Estimated by a model fitted to DFT

Task: estimate the surrogate HSE06 result for In on the C sublattice immediately neighbouring the B-on-Si substitution in 4H-SiC (remark: shallow levels aren't counted).
Answer: energy of the 0/-1 transition above the valence band top 1.7 eV

Task: estimate the ML-HSE06 result for Be substituting for C as a nearest neighbour of F substituting for C in diamond (C) (remark: shallow levels aren't counted).
Answer: thermodynamic charge transition level (-1/-2) from the valence band 4.96 eV

Q: What does ML-predicted HSE06 give for a Mg atom occupying a Ga site next to an extra, interstitial Na atom in β-Ga2O3?
A: The charge-conserving binding energy for Mg_Ga(0) + Na_i(+1) → Mg_Ga–Na_i(+1) is 0.27 eV.

Q: What does estimated HSE06 give for a Re atom occupying a Hf site next to Ti on the Hf site in Hf0.5Zr0.5O2 in hafnia's polar orthorhombic form, with Hf and Zr in alternate (001) planes (remark: shallow levels aren't counted)?
A: The transition level above valence band (0/-1) is 3.84 eV.

Q: What does estimated HSE06 give for the Ti_Hf-Cu_i complex in HfO2 (space group Pca21) (remark: shallow levels aren't counted)?
A: The ε(+1/0) referenced to the valence band edge is 3.43 eV.

Q: What does ML-estimated HSE06 give for a nearest-neighbor pair of Ca at a Ti site and Be replacing a Ti atom in rutile TiO2 (remark: shallow levels aren't counted)?
A: The transition level above valence band (-1/-2) is 0.69 eV.

Q: What does estimated HSE06 give for substitutional Ga on the Zr site immediately neighbouring W at a site normally held by Zr in monoclinic ZrO2 (remark: shallow levels aren't counted)?
A: The transition level above valence band (+2/+1) is 0.41 eV.

Q: What does ML-estimated HSE06 give for one I atom in place of a host Ge atom as a nearest neighbour of a single B atom replacing Ge in zinc-blende SiGe (space group F-43m) (an ordered alloy)?
A: The binding energy associated with B_Ge(-1) + I_Ge(+2) → B_Ge–I_Ge(+1) is 0.58 eV.

Q: What does ML-HSE06 give for a defect pair of N at an interstitial site and vanadium at an interstitial site in hexagonal La₂O₃?
A: The pair binding energy for (Nᵢ-vanadiumᵢ)[+] formed from Nᵢ[-] + vanadiumᵢ[2+] (isolated defects minus complex) is 1.13 eV.

Q: What does ML-r2SCAN give for Ge migration by the vacancy mechanism in ZrN (space group Fm-3m) (rock-salt, on Zr's site, paired with a vacancy of Zr)?
A: The migration energy is 2.95 eV.

Task: estimate the estimated HSE06 result for a complex of the O vacancy and a F_i interstitial in bixbyite In2O3 (space group Ia-3).
Answer: binding energy for all-neutral constituents 3.04 eV

Q: What does estimated HSE06 give for a complex of an As_Ga substitution and a Be_i interstitial in wurtzite GaN (space group P63mc)?
A: The binding energy (positive if they attract) (As_Ga(0) + Be_i(+2) → As_Ga–Be_i(+2)) is 0.81 eV.

Q: What does ML-HSE06 give for the 1NN complex of the Ca_Cu substitutional defect with substitutional Mo on the Cu site in Cu2O (space group Pn-3m) (remark: shallow levels aren't counted)?
A: The +2/+1 transition level relative to the CBM (downward) is 1 eV.

Task: estimate the surrogate HSE06 result for Sn on the Hf sublattice and the Y_Hf substitutional defect side by side in hafnon, HfSiO4.
Answer: Fermi-level-dependent binding energy at the conduction band's bottom -0.52 eV

Task: estimate the estimated HSE06 result for P on the Al sublattice paired with the Re_Al substitutional defect at nearest-neighbour distance in wurtzite AlN (remark: shallow levels aren't counted).
Answer: ε(+1/0) referenced to the valence band edge 3.78 eV

Task: estimate the estimated HSE06 result for the C_O-Se_O pair in alpha-Al2O3 (space group R-3c) (remark: shallow levels aren't counted).
Answer: ε(+3/+2) referenced to the valence band edge 1.92 eV

Q: What does estimated r2SCAN give for the N interstitial, q = 0 in Si (space group Fd-3m) (diamond-cubic)?
A: The migration barrier is 1.14 eV.

Q: What does ML-predicted HSE06 give for substitutional P on the Ga site adjacent to Nb occupying one Ga site in zinc-blende GaAs (remark: shallow levels aren't counted)?
A: The transition level for +2/+1 relative to the VBM is 0.76 eV.

Q: What does ML-estimated HSE06 give for Nb occupying one Si site directly beside interstitial O in beta-Si3N4 (space group P63/m)?
A: The binding energy when E_F lies at mid-gap is 2.51 eV.

Q: What does estimated HSE06 give for the 1NN complex of O at a site normally held by S with Hf substituting for Mo in 2H-MoS2 (space group P63/mmc) (remark: shallow levels aren't counted)?
A: The energy of the 0/-1 transition above the valence band top is 0.21 eV.

Q: What does ML-predicted HSE06 give for Si replacing an O atom paired with Zr in place of one Ge atom in rutile GeO2 (remark: shallow levels aren't counted)?
A: The +6/+4 charge-state transition energy above the VBM is 1.05 eV.

Q: What does ML-HSE06 give for the nearest-neighbour configuration of a single Ge atom replacing Y and a single Cl interstitial in cubic Y2O3 (space group Ia-3)?
A: The binding energy (Fermi level at mid-gap) is 1.01 eV.

Task: estimate the surrogate HSE06 result for the Ga_P-In_i pair in zinc-blende InP (space group F-43m) (remark: shallow levels aren't counted).
Answer: thermodynamic charge transition level (+2/+1) from the valence band 0.22 eV

Task: estimate the ML-HSE06 result for the 1NN complex of Cd substituting for B with the Sn_B substitutional defect in zinc-blende BAs.
Answer: pair binding energy at total charge +1 -0.07 eV

Task: estimate the surrogate HSE06 result for interstitial Cr next to interstitial K in alpha-quartz SiO2 (space group P3221).
Answer: binding energy of the +1 complex 0.5 eV

Q: What does surrogate HSE06 give for a nearest-neighbor pair of Si substituting for Ga and Cd replacing a Zn atom in InGaZnO4 (space group P2/m) (an ordered alloy)?
A: The complex binding energy for total charge +1 is 0.14 eV.

Q: What does ML-r2SCAN give for Y migration by the vacancy mechanism in SnO2 (space group P42/mnm) (rutile, on Sn's site, paired with a vacancy of Sn, charge -5)?
A: The migration energy is 2.81 eV.